Estimated by a model fitted to DFT

surrogate hybrid DFT (HSE06) predicts that the As–Se complex (As_O–Se_O) in ordered Hf0.5Zr0.5O2 (Pc) (an ordered alloy) (remark: shallow levels aren't counted) has a (-/3-) defect level above the top of the valence band of 5.47 eV.

surrogate hybrid DFT (HSE06) gives Be on Si's site next to Na on Si's site in alpha-quartz SiO2 (P3221) (remark: shallow levels aren't counted) a (+/0) defect level above the top of the valence band of 1.48 eV.

surrogate hybrid DFT (HSE06) gives the Fe–Ni complex (Fe_i–Ni_i) in diamond cubic Si (Fd-3m) (remark: shallow levels aren't counted) a (+/0) defect level above the top of the valence band of 0.74 eV.

ML-hybrid DFT (HSE06) predicts that a vacancy of Ga next to interstitial Li in β-Ga2O3 (C2/m) (remark: shallow levels aren't counted) has a (-/2-) defect level above the top of the valence band of 1.71 eV.

ML-predicted hybrid DFT (HSE06) gives the Al–F complex (Al_C–F_i) in 4H-CSi (remark: shallow levels aren't counted) a (2+/+) defect level above the top of the valence band of 0.76 eV.

estimated hybrid DFT (HSE06) predicts that the P–F complex (P_O–F_i) in GaInO4Zn (P2/m) (an ordered alloy) (remark: shallow levels aren't counted) has a (4+/2+) defect level above the top of the valence band of 1.39 eV.

surrogate hybrid DFT (HSE06) gives the In–O complex (In_Hf–O_i) in monoclinic HfO2 (P2_1/c) (remark: shallow levels aren't counted) a (0/-) defect level above the top of the valence band of 1.29 eV.

estimated hybrid DFT (HSE06) predicts that the Ge–Li complex (Ge_C–Li_i) in diamond (C) (remark: shallow levels aren't counted) has a (0/-) defect level above the top of the valence band of 4.25 eV.

ML-predicted hybrid DFT (HSE06) predicts that the P–O complex (P_B–O_i) in c-AsB (remark: shallow levels aren't counted) has a (+/0) defect level above the top of the valence band of 1.15 eV.

surrogate hybrid DFT (HSE06) predicts that the Ge–vacancy complex (Ge_Al–Vac_Al) in theta-Al2O3 (remark: shallow levels aren't counted) has a (0/-) defect level above the top of the valence band of 1.31 eV.

estimated hybrid DFT (HSE06) predicts that the Ni–W complex (Ni_Zr–W_Zr) in m-O2Zr (remark: shallow levels aren't counted) has a (2-/3-) defect level above the top of the valence band of 4.97 eV.

ML-hybrid DFT (HSE06) gives the Mg–P complex (Mg_Hf–P_O) in hafnon (HfO4Si) (remark: shallow levels aren't counted) a (5+/3+) defect level above the top of the valence band of 0.81 eV.

ML-estimated hybrid DFT (HSE06) predicts that the Mg–Y complex (Mg_Sn–Y_Sn) in cassiterite (O2Sn) (remark: shallow levels aren't counted) has a (-/2-) defect level above the top of the valence band of 1.69 eV.

ML-hybrid DFT (HSE06) predicts that the Cd–Na complex (Cd_Ga–Na_Ga) in hexagonal GaN (remark: shallow levels aren't counted) has a (+/0) defect level above the top of the valence band of 0.1 eV.

ML-estimated hybrid DFT (HSE06) predicts that Sr on Ge's site next to interstitial H in rutile GeO2 (P42/mnm) (remark: shallow levels aren't counted) has a (0/-) defect level above the top of the valence band of 1.11 eV.

ML-predicted hybrid DFT (HSE06) predicts that Re on Zn's site next to a vacancy of Zn in wurtzite ZnO (P63mc) (remark: shallow levels aren't counted) has a (2+/+) defect level above the top of the valence band of 0.07 eV.